These calculated values have been blurred a little, so none is exact.

For Mg_Si-Cuᵢ in low quartz (O₂Si) (remark: Mg_Si–Cu_i(+1) can rearrange into a lower defect; Mg_Si–Cu_i can rearrange into a lower defect; the host may rearrange around Mg_Si(0)), the binding energy (positive = bound) for Mg_Si[0] + Cuᵢ[+] → (Mg_Si-Cuᵢ)[+] at the approximate hybrid DFT (HSE06) level of theory is 2.93 eV.
Approximate hybrid DFT (HSE06) predicts the binding energy (positive = bound) for Fermi level in the middle of the gap for Al on Si's site next to C on N's site in β-Si3N4 (P63/m) to be -1.4 eV.
The approximate DFT (r2SCAN) result for the activation energy for diffusion (Ea) of V_Mo-mediated Ge_Mo diffusion in bcc Mo (Im-3m) is about 4.6 eV.
Our approximate DFT (r2SCAN) estimate of the work of separation W_sep without relaxation for a crystalline Ag₃Ni/a-ZrO₂ gate stack, with 2 O/nm² at the interface (remark: a learned potential made the glass) is about 0.88 J/m².
For reference, the approximate hybrid DFT (HSE06) energy barrier for migration along [0 0 1] for Ag diffusing interstitially in rutile O₂Sn (P4₂/mnm, q=+2, unpaired electrons: 1) is about 0.8 eV.
Turning to P on Si's site next to a vacancy of Si in ZrSiO4 (I41/amd) (remark: the host may rearrange around P_Si–v_Si(+2); P_Si–v_Si can rearrange into a lower defect; a lower state of P_Si–v_Si(+2) may be missing; v_Si(0) can rearrange into a lower defect; the host may rearrange around v_Si(0); v_Si can rearrange into a lower defect), the approximate hybrid DFT (HSE06) binding energy (positive = bound) for P_Si[+] + V_Si[0] + h⁺ → (P_Si-V_Si)[2+] amounts to 0.9 eV.
The approximate DFT (r2SCAN) binding energy (positive = bound) for Si_Ge[0] + Y_Ge[−] → (Si_Ge-Y_Ge)[−] for Si_Ge-Y_Ge in α-quartz GeO₂ (P3₁21) (remark: Si_Ge–Y_Ge can rearrange into a lower defect; Y_Ge can rearrange into a lower defect) is 0.3 eV.
When a Ru (10-12) GB with C and S co-segregated to interstice 2 and the compressed substitutional site respectively is treated with approximate DFT (r2SCAN), the segregation energy per defect is about -1.30 eV.
Within the approximate DFT (r2SCAN) approximation, the E_seg (relative to bulk Si₀.₅Ge₀.₅) for the Si₀.₅Ge₀.₅/Ge(001) heterojunction with an interfacial Ge or Si atom replaced by Al (at a coverage of 0.78 × 10¹⁴ atoms cm⁻²) (remark: the alloy is an ordered stand-in) takes the value about -0.3 eV.
For the Si/Si₀.₇₅Ge₀.₂₅(001) heterostructure with As replacing an interfacial Ge or Si atom (at a coverage of 1.66 × 10¹⁴ atoms cm⁻²) (remark: the alloy is an ordered stand-in), the relative energy (substituting for Ge in atomic layer 3 of Si₀.₇₅Ge₀.₂₅, vs. main interface site) expected from approximate DFT (r2SCAN) is about 0.00 eV.
At the approximate r²SCAN+rVV10 with HSE06 band edges level, the conduction-band edge of InOCl above that of SnS₂ for a vertical InOCl/SnS₂ heterostructure of monolayers is about 0.3 eV.
If approximate r²SCAN+rVV10 with HSE06 band edges is used for Be (0001) deposited on LaScO₃ (100), the resulting electron Schottky barrier is about 1.46 eV.
At the approximate DFT (r2SCAN) level, the ΔE_seg (bulk Si → interface) for Sb in place of Ge or Si at the interface of Si0.75Ge0.25 on Si(001) (0.84×10¹⁴ per cm²) (remark: the alloy is an ordered stand-in) is about -0.03 eV.
The entry for LuIr₂ (100) on As₂O₅ (100) (remark: this method failed a lab check: a barrier's change between two metals on one substrate) records the approximate r²SCAN+rVV10 with HSE06 band edges hole Schottky barrier as 3.7 eV.
The entry for W2B on diamond(001) (remark: this method failed its lab check) records the approximate r²SCAN with HSE06 band edges electron Schottky barrier as about 4.18 eV.
This section concerns N on O's site next to interstitial Li in α-quartz SiO2 (P3221), whose binding energy (positive = bound) for neutral pair from neutral constituents in approximate hybrid DFT (HSE06) is about 5.43 eV.
According to approximate hybrid DFT (HSE06), the highest TS energy among impurity hops for V_Si-mediated Ge_Si diffusion in 3C-CSi (F-43m, q=0, unpaired electrons: 2) equals 5.11 eV.
